Properties predicted by machine learning (not simulated directly).

Ru₄Zn₂Mn₃MgY₁₀ (space group C2/m, monoclinic)
functional: ML-r²SCAN
bulk modulus K: 69 GPa

Ag₄ZrSc₅ (space group P4/mmm, tetragonal)
functional: ML-r²SCAN
predicted band-gap energy: 0.00 eV